Surrogate-model predictions

P4/mbm YB4(001) on Pnma IrSi(011); surrogate r2SCAN+rVV10; work of separation: 3 J/m²
antifluorite K2S(111) grown on hexagonal MgTe(10-10); surrogate r2SCAN+rVV10; work of separation: 0.5 J/m²
Pm-3m NdCd(111) on Pnma GdAlO3(110); surrogate r2SCAN+rVV10 (remark: this method failed a lab check: work of separation); work of separation: 1.9 J/m²
monoclinic Ni3Sn4(100) grown on orthorhombic TcP3(100); surrogate r2SCAN+rVV10 (remark: this method failed a lab check: work of separation); work of separation: 2.7 J/m²